Estimated by a model fitted to DFT

According to ML-r²SCAN+rVV10, HoRh(110) [Pm-3m] with a MoP(0001) [P-6m2] overlayer has an ideal work of separation (W<sub>sep</sub>) of 3.82 J/m².
At the ML-r²SCAN+rVV10 level, TaAs(103) [I4<sub>1</sub>md] with a HfTe<sub>2</sub>(0001) [P-3m1] overlayer shows an ideal work of separation (W<sub>sep</sub>) of 0.39 J/m².
According to ML-r²SCAN+rVV10, MoTe<sub>2</sub>(0001) [P6<sub>3</sub>/mmc] with a RhTe(10-11) [P6<sub>3</sub>/mmc] overlayer (remark: this method failed a lab check: work of separation) has an ideal work of separation (W<sub>sep</sub>) of 0.4 J/m².
According to ML-r²SCAN+rVV10, Bi<sub>2</sub>O<sub>2</sub>Se(103) [I4/mmm] with a V(110) [Im-3m] overlayer (remark: this method failed a lab check: work of separation) has an ideal work of separation (W<sub>sep</sub>) of 3.4 J/m².
At the ML-r²SCAN+rVV10 level, Ta<sub>2</sub>C(0001) [P-3m1] with a CoAl(110) [Pm-3m] overlayer shows an ideal work of separation (W<sub>sep</sub>) of 5.04 J/m².
At the ML-r²SCAN+rVV10 level, RhSi(100) [P2<sub>1</sub>3] with a Sn(110) [I4<sub>1</sub>/amd] overlayer shows an ideal work of separation (W<sub>sep</sub>) of 1.77 J/m².
At the ML-r²SCAN+rVV10 level, Im-3m Na(100) on Pnma MoGe2(001) shows an ideal work of separation (W<sub>sep</sub>) of 1.55 J/m².
According to ML-r²SCAN+rVV10, an Ir(001)/4H-structured SiC(10−10) stack (remark: this method failed its lab check) has a separation work of 4 J/m².
At the ML-r²SCAN+rVV10 level, TiSi<sub>2</sub>(010) [Cmcm] with a SrRuO<sub>3</sub>(010) [Pnma] overlayer shows an ideal work of separation (W<sub>sep</sub>) of 4.34 J/m².
At the ML-r²SCAN+rVV10 level, RuGa<sub>2</sub>(010) [Fddd] with a GeS(100) [Pnma] overlayer shows an ideal work of separation (W<sub>sep</sub>) of 1.18 J/m².
According to ML-r²SCAN+rVV10, AgGaTe<sub>2</sub>(101) [I-42d] with a Sb<sub>2</sub>S<sub>3</sub>(100) [Pnma] overlayer has an ideal work of separation (W<sub>sep</sub>) of 0.22 J/m².
At the ML-r²SCAN+rVV10 level, Pnma GdScO3(001) on F-43m VFeSb(110) shows an ideal work of separation (W<sub>sep</sub>) of 2.41 J/m².
According to ML-r²SCAN+rVV10, R-3m KPrO2(0001) on Fm-3m GeTe(111) has an ideal work of separation (W<sub>sep</sub>) of 0.48 J/m².
According to ML-r²SCAN+rVV10, Ta(110) [Im-3m] with a La(100) [Fm-3m] overlayer has an ideal work of separation (W<sub>sep</sub>) of 2.73 J/m².
At the ML-r²SCAN+rVV10 level, VH<sub>2</sub>(110) [Fm-3m] with a Ti<sub>3</sub>SiC<sub>2</sub>(0001) [P6<sub>3</sub>/mmc] overlayer shows an ideal work of separation (W<sub>sep</sub>) of 3.63 J/m².
At the ML-r²SCAN+rVV10 level, Pnma PdSi(101) on Pnma Sr2Si(001) (remark: this method failed a lab check: work of separation) shows an ideal work of separation (W<sub>sep</sub>) of 1.71 J/m².
According to ML-r²SCAN+rVV10, KCl(110) [Fm-3m] with a DyH<sub>2</sub>(110) [Fm-3m] overlayer (remark: this method failed a lab check: work of separation) has an ideal work of separation (W<sub>sep</sub>) of 0.39 J/m².
According to ML-r²SCAN+rVV10, Ir(100) [Fm-3m] with a ZrIr<sub>3</sub>(110) [Pm-3m] overlayer has an ideal work of separation (W<sub>sep</sub>) of 5.94 J/m².
At the ML-r²SCAN+rVV10 level, Ti(0001) [P6<sub>3</sub>/mmc] with a Ta<sub>2</sub>AlC(0001) [P6<sub>3</sub>/mmc] overlayer shows an ideal work of separation (W<sub>sep</sub>) of 5.19 J/m².
According to ML-r²SCAN+rVV10, CoAl(110) [Pm-3m] with a MnSb(10-10) [P6<sub>3</sub>/mmc] overlayer has an ideal work of separation (W<sub>sep</sub>) of 2.57 J/m².
At the ML-r²SCAN+rVV10 level, P63/mmc Be(0001) on Pnma SrHfO3(010) (remark: this method failed a lab check: work of separation) shows an ideal work of separation (W<sub>sep</sub>) of 1.21 J/m².
According to ML-r²SCAN+rVV10, SiO<sub>2</sub>(100) [I-42d] with a ZrSi<sub>2</sub>(001) [Cmcm] overlayer (remark: this method failed a lab check: work of separation) has an ideal work of separation (W<sub>sep</sub>) of 1.84 J/m².
At the ML-r²SCAN+rVV10 level, Ga<sub>2</sub>S<sub>3</sub>(010) [Cc] with a Nb<sub>2</sub>Se(001) [C2/m] overlayer (remark: this method failed a lab check: work of separation) shows an ideal work of separation (W<sub>sep</sub>) of 0.57 J/m².
At the ML-r²SCAN+rVV10 level, ZrW<sub>2</sub>(110) [Fd-3m] with a VIr<sub>3</sub>(110) [Pm-3m] overlayer shows an ideal work of separation (W<sub>sep</sub>) of 6.85 J/m².